Surrogate-model predictions

P63mc ZnS(0001)A on P-3m1 MgBr2(0001) / ML-r²SCAN+rVV10 / work of separation: 0.13 J/m²